Rough figures, taken from calculations and perturbed at random

Crystal; Symmetry; Case; Functional; Result
hexagonal boron nitride; P63/mmc; Au interstitial migration, q = +1; approximate DFT-HSE06; E_mig within the (0 0 1) plane 0.1 eV
rutile germanium dioxide; P42/mnm; Mn interstitial migration, q = +3, unpaired electrons: 4; approximate DFT-r2SCAN; [0 0 1] migration barrier 0.24 eV